Estimated by a model fitted to DFT

ML-estimated HSE06 run on crystalline InGaZnO4, with Ga and Zn ordered in rows, substitutional Ga on the Zn site in the first coordination shell of the Co interstitial finished: binding energy (positive if they attract) (Fermi level at the valence band's top) = -1.35 eV
ML-HSE06 run on 3C-SiC, complex of Ag on the Si site and Nb substituting for C finished: binding energy (attraction positive) for Ag_Si(-1) + Nb_C(+1) → Ag_Si–Nb_C(0) = 2.35 eV
surrogate HSE06 run on wurtzite AlN (space group P63mc), Ca-on-Al substitution in the first coordination shell of a single Sn atom replacing Al finished: binding energy evaluated at the valence band's top = -0.2 eV
surrogate HSE06 run on Si2N2O (space group Cmc21), substitutional Ca on the Si sublattice paired with a missing N atom finished: reaction energy gain for Ca_Si(+1) + v_N(+1) → Ca_Si–v_N(+2) = 3.25 eV
ML-predicted HSE06 run on zinc-blende GaP, 1NN complex of the Se_P substitutional defect with one C atom in an interstitial position finished: energy released by the reaction Se_P(+1) + C_i(-1) → Se_P–C_i(0) = 0.67 eV
estimated HSE06 run on rutile SnO2, nearest-neighbor pair of Mg substituting for Sn and F replacing an O atom finished: association energy for F_O(+1) + Mg_Sn(-2) → F_O–Mg_Sn(-1) = 1.47 eV
ML-estimated HSE06 run on α-quartz SiO2, first-neighbour pair formed by a single Na interstitial and one O atom in an interstitial position finished: pair binding energy for a Fermi level at mid-gap = 1.99 eV
ML-predicted HSE06 run on rhombohedral LaAlO3, Ti substituting for Al and a single Na atom replacing La on neighbouring sites finished: binding energy (positive if they attract) (Fermi level at mid-gap) = 0.46 eV
ML-predicted HSE06 run on monoclinic HfO2, nearest-neighbor pair of Nb at a Hf site and As replacing a Hf atom finished: pair binding energy at total charge +2 = 0.07 eV
estimated HSE06 run on cuprite Cu2O, substitutional Cl on the O site immediately neighbouring interstitial Ni finished: binding energy with the Fermi level at the valence band's top = -0.61 eV
ML-estimated HSE06 run on zinc-blende ZnSe, nearest-neighbor pair of a Cu_i interstitial and a Cd atom occupying a Zn site finished: defect-pair binding energy for Cd_Zn(0) + Cu_i(+1) → Cd_Zn–Cu_i(+1) = 0.16 eV
estimated HSE06 run on alpha-Al2O3, Li_Al-K_i complex finished: binding energy (attraction positive) for Li_Al(0) + K_i(+1) → Li_Al–K_i(+1) = 1 eV
ML-estimated HSE06 run on diamond-cubic Ge, Zn on Ge's site next to interstitial H finished: complex binding energy, Zn_Ge(-2) + H_i(+1) → Zn_Ge–H_i(-1) = 1.1 eV
ML-estimated HSE06 run on zinc-blende GaAs (space group F-43m), nearest-neighbor pair of a sodium atom at an interstitial site and a beryllium atom occupying a gallium site finished: complex binding energy, Be_Ga(-1) + Na_i(+1) → Be_Ga–Na_i(0) = 0.34 eV
estimated HSE06 run on bixbyite In2O3 (space group Ia-3), single Br atom replacing O adjacent to Ga at a site normally held by In finished: binding energy associated with Br_O(+3) + Ga_In(0) → Br_O–Ga_In(+3) = 0.66 eV
estimated HSE06 run on β-Ga2O3 (space group C2/m), Hf_Ga-K_Ga complex finished: binding energy for E_F pinned at the conduction band's bottom = 0.93 eV
ML-predicted HSE06 run on ceria (CeO2), vacant O site next to a Mn_i interstitial finished: binding energy (positive if they attract) (between neutral defects) = 0.95 eV
estimated HSE06 run on alpha-SnO (space group P4/nmm), In on Sn's site next to Mn on Sn's site finished: fixed-charge binding energy for In_Sn(-1) + Mn_Sn(+1) → In_Sn–Mn_Sn(0) = 0.36 eV
surrogate HSE06 run on HfZrO4 (space group Pc), Sr-on-Hf substitution with Li at a site normally held by Zr as its nearest neighbour, an ordered alloy finished: binding energy associated with Li_Zr(0) + Sr_Hf(0) → Li_Zr–Sr_Hf(0) = 1.65 eV
estimated HSE06 run on cubic Y2O3 (space group Ia-3), nearest-neighbor pair of a H interstitial and substitutional Zn on the Y sublattice finished: stabilization energy of the pair in Zn_Y(-1) + H_i(+1) → Zn_Y–H_i(0) = 0.91 eV
ML-estimated HSE06 run on diamond, 1NN complex of an interstitial H atom with the Ni_i defect finished: neutral binding energy = 1.41 eV
ML-estimated HSE06 run on zinc-blende InP, 1NN complex of one Sc atom in place of a host In atom with N substituting for P finished: complex binding energy for total charge 0 = 0.2 eV
estimated HSE06 run on tetragonal SrTiO3 (space group I4/mcm), complex of Fe on the Ti site and interstitial H finished: binding energy (positive if they attract) (Fermi level at the host's own trapped hole's level) = 0.08 eV
ML-predicted HSE06 run on zinc-blende GaSb (space group F-43m), O substituting for Sb and substitutional Mg on the Ga site side by side finished: binding energy associated with Mg_Ga(-1) + O_Sb(0) → Mg_Ga–O_Sb(-1) = 1.02 eV
ML-HSE06 run on hexagonal La2O3, nearest-neighbor pair of substitutional zinc on the lanthanum sublattice and magnesium substituting for lanthanum finished: binding energy for E_F pinned at the conduction band's bottom = 0.01 eV
ML-HSE06 run on diamond cubic Si (space group Fd-3m), As at a site normally held by Si as a nearest neighbour of one Cr atom in an interstitial position finished: binding energy with pair and constituents neutral = 0.16 eV
ML-HSE06 run on alpha-quartz GeO2, Ga substituting for Ge paired with interstitial F at nearest-neighbour distance finished: binding energy for all-neutral constituents = 1.13 eV